Estimated by a model fitted to DFT

{"compound": "hexagonal niobium nitride (10-10)/LuRh2 (100) junction", "method": "surrogate r2SCAN+rVV10", "work of separation [J/m²]": 2.8}
{"compound": "Pm-3m LiTl(110) on I-4 ZnGa2S4(100)", "method": "surrogate r2SCAN+rVV10", "remark": "this method failed a lab check: work of separation", "work of separation [J/m²]": 0.9}